Surrogate-model predictions (not first-principles results):

ZnCu7P8W8 (Fmmm, orthorhombic), (001) face
functional: ML-r2SCAN
meta-GGA (r2SCAN) adsorption energy for *N: -0.04 eV

Pt2Bi3Sb (P21, monoclinic), (100) face
functional: ML-RPBE
H adsorption energy (RPBE): 0.10 eV